| crystal | space group | case | method | remark | result |
|---|---|---|---|---|---|
| TmMg2Ta2Co9Au6 (010) surface | Imm2 | - | an ML model of the study of adsorption in HSE06+D4 (starting from r2SCAN's structures) | - | E_ads(Cl) from HSE06+D4 -1.57 eV |
| Ca2HfO4 | Pbam | Ca and Hf on each other's sites, charge: 0 | ML-r2SCAN meta-GGA | - | formation energy of a pair of neighbouring anti-site defects 1.43 eV |
| AlP/In0.4375Al0.0625Ga0.5As0.875Sb0.125 heterojunction, coherently strained to (001)-oriented InP | - | - | ML-HSE06+SOC | this method failed a lab check | ΔE_v (AlP relative to In0.4375Al0.0625Ga0.5As0.875Sb0.125) -0.77 eV |
| Sr6SiO8 | F-43m | - | ML-HSE06 with spin-orbit coupling where it matters, over all directions | - | m_e* 0.47 m₀ |
| metallic silver | Fm-3m | Bi in dilute solid solution | ML-r2SCAN meta-GGA | - | solution energy relative to the elemental solute 0.58 eV |
| CsErZnSe3 | Cmcm | - | ML-r2SCAN meta-GGA | - | m_e* 0.58 m₀ |
| film of TaPd3 on Si(110) | - | - | ML-r2SCAN meta-GGA | - | interface energy 0.07 J m⁻² |
| Rb3TaTe4 (100) surface | P4_2/mnm | - | ML-r2SCAN+rVV10 | - | specific surface energy 0.23 J m⁻² |
| amorphous Si0.77Al0.16Na0.07O1.815 | - | - | ML-r2SCAN+rVV10 | a learned potential made the glass | energy of formation from the elements -2.98 eV per atom |
| Sr2AgCaCl8 | P-1 | - | ML-r2SCAN+rVV10 | - | hole effective mass m_h* 7.5 m₀ |
| KTh2Si6N11 | P4bm | - | ML-r2SCAN meta-GGA | - | m_e* 2.47 m₀ |
| Cu3TaSe2S2 | Pmn21 | - | ML-r2SCAN meta-GGA | - | r2SCAN electronic dielectric constant 7.14 |
| amorphous Si0.55As0.45 | - | - | ML-r2SCAN+D3 | a learned potential made the glass | form. energy -0.28 eV per atom |
| YPd9Bi2 | P4_2/mnm | - | ML-r2SCAN meta-GGA | - | plasma energy ħω_p 3.04 eV |
| CaCo2Ni2 | P-3m1 | - | ML-r2SCAN meta-GGA | - | K_0 100 GPa |
| Sr6Pb5O12 | I-4 | - | ML-r2SCAN meta-GGA | - | high-frequency dielectric constant ε_∞ 5.10 |
| V3WO4(PO4)4 | P-4 | - | ML-r2SCAN+U | without LO-TO splitting | maximum zone-center phonon frequency (no LO-TO splitting) 1218 1/cm |
| MgCu2 on InAlP2(001) | - | - | ML-r2SCAN with HSE06 band edges | this method failed a lab check | n-type barrier height 0.94 eV |
| Al2Ti5As3 | R-3m | neutral missing As atom, at the As-rich extreme | ML-r2SCAN meta-GGA | - | defect formation energy 3.53 eV |
| ZnO(10−10) (wurtzite type)–Bi(0001) interface | - | - | ML-r2SCAN+rVV10 with HSE06 band edges | - | n-type barrier height 0.30 eV |
| Tm5As2S4 | P2/m | - | ML-r2SCAN meta-GGA | - | K_0 79 GPa |
| Rb3Na4GaH10 | P-3 | - | ML-r2SCAN+rVV10 | - | predicted VBM–CBM gap 3.24 eV |
| Y2S2(SeS4) | Ccce | (011) slab, from the bulk band edges | ML-r2SCAN meta-GGA | - | ionisation energy 5.79 eV |
| Cu2CoScO5 | P-1 | - | ML-r2SCAN+U | - | predicted VBM–CBM gap 0.93 eV |